Estimates for ideal, clean interfaces

orthorhombic Pb3O4(100)/orthorhombic Ca3AsN(100) junction | estimated r2SCAN+rVV10 | work of separation 1.53 J/m²
fcc Au(111)/CsCl-type ThTe(110) junction | estimated r2SCAN+rVV10 | work of separation 2.24 J/m²